amorphous Al0.5La0.5O0.91N0.39 on SiGe3 by ML-r2SCAN with hybrid band edges (remark: a learned potential made the glass; this method failed a lab check) -> conduction band offset (CBO, Al0.5La0.5O0.91N0.39 minus SiGe3) 1.90 eV
KAg7Br16Cl8 (Cc), (101) surface by ML-r2SCAN+rVV10 -> ionization potential (IP) 6.62 eV
amorphous tin gallium scandium oxide (Ga/(Sn+Ga+Sc) = 0.31, Sc/(Sn+Ga+Sc) = 0.1) by ML-r2SCAN+rVV10 (remark: a learned potential made the glass) -> Young's modulus of elasticity 131 GPa
LaTi2Si2 (I4/mmm, no. 139), neutral missing titanium atom, under titanium-rich conditions by ML-r²SCAN -> defect formation enthalpy ΔH_f 2.32 eV
Re4Ir2OsRu(110) (P42/mmc, no. 131) by ML-RPBE -> RPBE adsorption energy of COOH -1.14 eV
LiTaWN4 (R3, no. 146) by ML-G0W0 with spin-orbit coupling -> estimated bandgap energy 3.05 eV
barium fluorosilicate(110) (Fm-3m, no. 225), from the bulk band edges by ML-HSE -> ionization potential (IP) 10.57 eV
Ta(110) on Mo2N(001) (anti-anatase structure) by ML-r2SCAN+rVV10 (remark: this method failed a lab check) -> work of separation W_sep 4.51 J/m²
KSrCoWO6 (F-43m, no. 216) by ML-r²SCAN -> estimated bandgap energy 1.31 eV
Re(0001)/LaAlO3(10−14) (rhombohedral perovskite structure) interface by ML-r2SCAN+rVV10 with HSE06 band edges -> φ_Bn 1.54 eV
CsRbSiS3 (P-1, no. 2) by ML-r2SCAN+rVV10 -> conduction-band effective mass 1.47 m_0
Pnnm RuAs2(010) on Fm-3m MgO(100) by ML-r2SCAN+rVV10 with HSE06 band edges -> barrier height for holes going from RuAs2 to MgO 0.78 eV
Mg4Sc2V3N5 (P-3m1) by ML-r2SCAN+rVV10 -> formation energy per atom -1.20 eV atom⁻¹
LuPd4Ga (P6/mmm), (0001) surface by ML-r²SCAN -> DFT-r2SCAN CO adsorption energy -1.52 eV
calcium gallate(010) (Cmcm, no. 63) by ML-r²SCAN -> ionization potential (IP) 5.64 eV
FeCo7 (Pmma), (010) surface by an ML model of the study of adsorption in HSE06+D4 (starting from r2SCAN's structures) -> E_ads(S) from HSE06+D4 -2.47 eV
Zn0.4375Cd0.5625Se/InP heterojunction, strained to GaAs (001) by ML-HSE06 with spin–orbit coupling (remark: this method failed a lab check) -> barrier height for electrons going from Zn0.4375Cd0.5625Se to InP 0.17 eV
Fe-B-Co-C metallic glass (22 at.% B, 18 at.% Co and 8 at.% C, balance Fe) by ML-r²SCAN (remark: a learned potential made the glass) -> formation energy relative to the pure elements 0.08 eV atom⁻¹
BeSn2VO6 (P21/c, no. 14) by ML-r2SCAN+U -> G 88 GPa
NiCr2Se4 (Fd-3m) by ML-HSE -> estimated bandgap energy 0.00 eV
NaLi3BaB6O12(01-12) (R-3, no. 148) by ML-r²SCAN -> ionization potential (IP) 5.41 eV
RuO2 on 6H-SiC(0001) by ML-r2SCAN with HSE06 band edges (remark: this method failed a lab check) -> φ_Bn 1.62 eV
Lu2GeO5 (C2/c, no. 15) by ML-r2SCAN, quasi-harmonic to first order -> α_V/3 at 300 K (r2SCAN) 5.2 ppm/°C
Dy2Se2S (Immm, no. 71), zirconium replacing dysprosium by ML-r2SCAN+rVV10 with HSE06 band edges (remark: further charges may be stable; 4f levels left out) -> (+1/0) donor level above the valence band 1.70 eV